compound, space group, system, functional, remark, result
fcc rhodium metal, -, dilute Mg dopant, ML-r2SCAN meta-GGA, -, heat of solution from its element -0.83 eV
Fm-3m KBr(110) on R-3 CaSnO3(0001), -, -, ML-r²SCAN+rVV10, this method failed a lab check, work of separation 0.53 J/m²
Ba4CuGa4, P4_2/nmc, -, ML-r2SCAN meta-GGA, -, bulk modulus 26.6 GPa
Ag2CdO4, I4_1/a, N_O, ML-HSE06 hybrid DFT, further charges may be stable, transition level above valence band (0/-1) 2.08 eV
Br12CdF12HgNb4, C222, -, ML-r²SCAN+rVV10, -, predicted band gap 1.99 eV
bcc chromium metal, -, dilute Mn dopant, ML-r2SCAN meta-GGA, -, heat of solution from its element 0.26 eV
film of α-BaCu2Se2(001) on tetragonal Cu2ZnGeSe4(101), -, -, ML-r²SCAN+rVV10, this method failed a lab check, work of separation 1.10 J/m²
CuInS4Sc2, R3m, -, ML-r²SCAN+rVV10, -, bulk modulus 64 GPa